Machine-learning estimates, not calculations

| crystal | space group | case | method | result |
|---|---|---|---|---|
| α-Al2O3 | R-3c | I on O's site next to interstitial Cu | ML-predicted HSE06 | binding energy (positive if they attract) (I_O(-1) + Cu_i(-1) → I_O–Cu_i(-2)) 0.85 eV |
| monoclinic HfO2 | - | Sr on the Hf sublattice adjacent to a single Na atom replacing Hf | ML-HSE06 | binding energy when E_F lies at the conduction band's bottom -1.05 eV |